Surrogate-model predictions

crystal, case, theory, binding energy (Fermi level at the valence band's top) [eV]
4H-SiC, B on C's site next to interstitial Cu, estimated HSE06, 0.76